# Output of a DFT surrogate for possibly hypothetical materials (not simulated directly)

With ML-r2SCAN, we obtain for the Ba impurity in Ag at T = 450 K a free energy of solute segregation to grain boundaries of -1.43 eV.

Calculations on cubic HgF2 (111) with a trigonal TiTe2 (0001) overlayer with ML-r2SCAN+rVV10 with HSE06 band edges (remark: this method failed a lab check) yield an electron barrier height of 0.05 eV.

Calculations on interstitial hydrogen in LiN2NaSn2 in Pmn21 with an ML model of the study of a defect (r2SCAN+rVV10, against HSE06's band edges) (remark: further charges may be stable) yield an energy of formation of the defect with the Fermi energy at the gap centre, in the growth limit that favours it of 0.96 eV.

With ML-r2SCAN, we obtain for Ge7Ni16Sn in Pnma an electrical resistivity at 300 K of 43.1 μΩ cm.

With ML-r2SCAN, we obtain for SrTa6Zn6 in I4/mmm a bulk elastic modulus of 108 GPa.

With ML-r2SCAN+rVV10 with HSE06 band edges, we obtain for an Au (111) contact to ML HfS2 (remark: this method failed a lab check) an electron barrier height of 0.31 eV.

Calculations on amorphous Y67Zr33 oxide with ML-r2SCAN with HSE06's shift (remark: a learned potential made the glass; this method failed a lab check) yield a predicted optical band gap E_g from the Tauc plot of 5.27 eV.

With ML-r2SCAN, we obtain for Ba6SbSi2 in Immm a shear modulus of elasticity of 13.0 GPa.

Calculations on a film of Gd5Si3 on InGaP2 (001) with ML-r2SCAN yield an interfacial energy γ of -1.33 J/m2.

With ML-r2SCAN+U and HSE06, we obtain for manganese disulfide in P42/mnm a low-frequency dielectric constant of 20.7.

With ML-r2SCAN+rVV10, we obtain for the (10-1) surface of TaS3 in P21/m an electron work function of 5.01 eV.

Calculations on TiW4C5 in R-3m with ML-r2SCAN yield a shear modulus of elasticity of 249 GPa.